Compound  Space group  Theory  Valence spin splitting [meV]
Ti5AlSrO2N7  #1  ML-r2SCAN + SOC  0.13
PdZrCa2F8  #113  ML-r2SCAN + SOC  0.03
PdTi3Ho2Y2O14  #33  ML-r2SCAN + SOC  0.16
MgBaO2  #62  ML-r2SCAN + SOC  0.00